Calculated results with some random noise added

Compound & Symmetry & System & Functional & Remark & Result \\
\hline
wurtzite GaN & P63mc & Al on Ga's site next to Ge on Ga's site & approximate HSE & - & binding energy (positive if they attract) (Al_Ga(0) + Ge_Ga(+1) → Al_Ga–Ge_Ga(+1)) 0.48 eV \\
4H-silicon carbide & P6$_3$mc, No. 186 & B–C defect pair ($\mathrm{B_{C}}$–$\mathrm{C_{i}}$) & approximate HSE & B_C–C_i(+1) has rearranged away from the named sites & transition level above valence band (+1/-1) 3.09 eV \\
monoclinic hafnia & - & S–vacancy defect pair ($\mathrm{S_{O}}$–$\mathrm{V_{O}}$) & approximate HSE & S_O–v_O(+8) is lower with its parts further apart; S_O–v_O(+8) has rearranged away from the named sites; S_O–v_O(+8) may not be converged; S_O–v_O(+6) is lower with its parts further apart; S_O–v_O(+6) has rearranged away from the named sites; S_O–v_O(+6) may not be converged; the host may rearrange around S_O–v_O(+6); the host may rearrange around S_O–v_O(+8); a level of S_O–v_O may be missing & transition level above valence band (+8/+6) 0.81 eV \\
wurtzite aluminum nitride & - & S–vacancy defect pair ($\mathrm{S_{N}}$–$\mathrm{V_{Al}}$) & approximate HSE & S_N–v_Al can rearrange into a lower defect; v_Al can rearrange into a lower defect & binding energy (positive if they attract) (S_N(+1) + v_Al(0) → S_N–v_Al(+1)) 2.54 eV \\